| Formula | Symmetry | Case | Theory | Remark | Result |
|---|---|---|---|---|---|
| junction between Ge0.40625Si0.59375 and Ge0.3125Si0.6875, (001) orientation, at the in-plane lattice constant of Si0.5Ge0.5 | - | - | ML-HSE06 with spin–orbit coupling | this method failed a lab check | electron barrier from Si0.59375Ge0.40625 into Si0.6875Ge0.3125 -0.09 eV |
| Hg2Cd3SeTe4 | I-4m2 | Cd migration by the interstitial mechanism, charge: 2, path: the easiest | ML-HSE06 on a learned potential's paths | - | diffusion energy barrier 0.48 eV |
| β-Zr2N2S(0001) covered by cubic NaF(100) | - | - | ML-r2SCAN+rVV10 | this method failed a lab check | interfacial work of separation 0.58 J m-2 |
| a-In0.78Te0.14W0.08Ox | - | - | ML-r2SCAN+rVV10 | a learned potential made the glass | ρ 6.73 g/cc |
| LiSi2BN4 | #82 | - | ML-DFT (r2SCAN) | - | lattice contribution to the thermal conductivity at 300 K (directional average, single isotope per element, r2SCAN + BTE) 97 W m⁻¹ K⁻¹ |
| amorphous Si64Ta27Ge9 oxide | - | - | ML-DFT (r2SCAN) | a learned potential made the glass | estimated E_g including tail states 4.18 eV |
| Mn6Zn3Cd6GeS16 | #217 | - | ML-r2SCAN+rVV10 | - | lattice contribution to the thermal conductivity at 300 K (directional average, single isotope per element, r2SCAN + BTE) 5.4 W m⁻¹ K⁻¹ |
| GdMg2Si | #62 | - | ML-DFT (r2SCAN) | - | estimated electronic band gap 0.00 eV |
| RaBVO5 | #154 | - | ML-DFT (r2SCAN) | - | estimated electronic band gap 3.42 eV |
| Rh(111) in contact with K-ended KMgF3(001) | - | - | ML-r2SCAN+rVV10 with HSE06 band edges | - | n-type Schottky barrier 5.82 eV |
| CuCd2InS4 | #31 | neutral missing Cu atom (v_Cu), under copper-rich conditions | ML-DFT (r2SCAN) | - | ΔE_f 0.95 eV |
| NbOsSb | Pnma | - | ML-DFT (r2SCAN) | - | formation energy 0.00 eV atom⁻¹ |